Estimated by a model fitted to DFT

Task: estimate the estimated r2SCAN result for Ta-site Br with an adjacent Ta vacancy in TaC (rock-salt).
Answer: rate-limiting migration barrier 4.77 eV

Task: estimate the estimated HSE06 result for the +3 state of Co on interstitial sites in HfSiO4 (space group I41/amd) (zircon-type).
Answer: long-range migration barrier 0.84 eV

Q: What does ML-predicted HSE06 give for interstitially diffusing Al with charge +1 in ZnS (space group F-43m) (zinc-blende)?
A: The energy barrier for diffusion (excluding formation) is 1.03 eV.

Task: estimate the ML-predicted HSE06 result for mobile interstitial C in the 0 charge state in SnO (tetragonal).
Answer: long-range migration barrier 1.48 eV

Q: What does ML-estimated r2SCAN give for the +1 state of Al atom at an interstitial site in tetragonal ZrO2?
A: The migration barrier is 1.85 eV.

Task: estimate the estimated HSE06 result for mobile interstitial Ga, q = -1 in α-Al2O3.
Answer: migration barrier 1.6 eV

Q: What does surrogate r2SCAN give for Zr_Be–V_Be pair with charge 0 in BeO (space group P63mc) (wurtzite)?
A: The migration enthalpy is 2.4 eV.

Task: estimate the ML-r2SCAN result for the +4 state of the interstitial Hf atom in ZnSe (zinc-blende).
Answer: migration barrier 1.71 eV

Q: What does estimated r2SCAN give for Ru_Ge with a neighbouring V_Ge [0] in Ge (diamond-cubic)?
A: The energy barrier for diffusion (excluding formation) is 1.38 eV.

Q: What does surrogate r2SCAN give for the interstitial In atom in the +3 charge state in wurtzite ZnO?
A: The migration barrier is 1.12 eV.

Task: estimate the ML-estimated r2SCAN result for the H interstitial carrying total charge -1 in InP (space group F-43m) (zinc-blende).
Answer: migration enthalpy 1.12 eV

Task: estimate the ML-estimated HSE06 result for Y interstitial carrying total charge +3 in BN (space group F-43m) (zinc-blende).
Answer: kinetic barrier to long-range diffusion 2.72 eV

Q: What does estimated HSE06 give for the interstitial W atom in the +1 charge state in CdTe (space group F-43m) (zinc-blende)?
A: The migration enthalpy is 0.89 eV.

Q: What does surrogate r2SCAN give for mobile interstitial Cu carrying total charge +2 in bixbyite Sc2O3?
A: The activation energy for migration is 1.14 eV.

Q: What does estimated HSE06 give for arsenic migration by the interstitial mechanism in In2O3 (space group Ia-3) (bixbyite, charge +1)?
A: The kinetic barrier to long-range diffusion is 1.15 eV.

Task: estimate the ML-HSE06 result for the +1 state of Pt(i) in wurtzite AlN.
Answer: long-range migration barrier 1.15 eV

Q: What does surrogate HSE06 give for vacancy-assisted Se on O sites (with V_O) with charge 0 in LiTaO3 (space group R3c) (rhombohedral)?
A: The rate-limiting migration barrier is 3.64 eV.

Q: What does surrogate r2SCAN give for the Pd_Zr–V_Zr complex in ZrN (rock-salt)?
A: The energy barrier for diffusion (excluding formation) is 3.02 eV.

Q: What does surrogate r2SCAN give for Fe migration by the interstitial mechanism in GeO2 (space group P42/mnm) (rutile, charge +1)?
A: The migration barrier is 0.37 eV.

Q: What does ML-r2SCAN give for mobile interstitial As carrying total charge -1 in CaF2 (space group Fm-3m) (fluorite-type)?
A: The rate-limiting migration barrier is 0.73 eV.

Q: What does ML-predicted r2SCAN give for interstitial Cu atoms in the 0 charge state in SiC (4H)?
A: The long-range migration barrier is 1.16 eV.

Task: estimate the ML-predicted r2SCAN result for copper hopping via vacancies in Au (space group Fm-3m) (fcc, on Au's site, paired with a vacancy of Au).
Answer: migration barrier 0.6 eV

Q: What does ML-r2SCAN give for the W interstitial, q = +1 in Cu2O (space group Pn-3m) (cuprite)?
A: The migration barrier is 0.85 eV.

Task: estimate the ML-estimated HSE06 result for the interstitial C atom carrying total charge -1 in zinc-blende BAs.
Answer: activation energy for migration 1.26 eV

Q: What does estimated r2SCAN give for interstitial N atoms [-1] in YF3 (space group Pnma) (orthorhombic)?
A: The rate-limiting migration barrier is 0.72 eV.

Task: estimate the ML-r2SCAN result for the Cl_Rh–V_Rh complex in Rh (space group Fm-3m) (fcc).
Answer: activation energy for migration 1.25 eV

Q: What does estimated r2SCAN give for vacancy-assisted Pd on N sites (with V_N) in WC-type TaN?
A: The migration energy is 4.8 eV.

Q: What does ML-estimated r2SCAN give for Ge_Nb with a neighbouring V_Nb in bcc Nb?
A: The rate-limiting migration barrier is 0.99 eV.

Q: What does surrogate HSE06 give for interstitial Ti atoms with charge 0 in HfO2 (space group Pca21) (polar orthorhombic)?
A: The energy barrier for diffusion (excluding formation) is 2.38 eV.

Task: estimate the estimated r2SCAN result for migration of interstitial Zr in YOF (space group R-3m) (rhombohedral, charge +2).
Answer: migration barrier 1.93 eV

Q: What does ML-estimated r2SCAN give for W migration by the vacancy mechanism in GaAs (space group F-43m) (zinc-blende, on Ga's site, paired with a vacancy of Ga, charge -2)?
A: The activation energy for migration is 2.33 eV.

Task: estimate the ML-r2SCAN result for vacancy-assisted Na on Ga sites (with V_Ga) in the -5 charge state in GaP (zinc-blende).
Answer: energy barrier for diffusion (excluding formation) 2.15 eV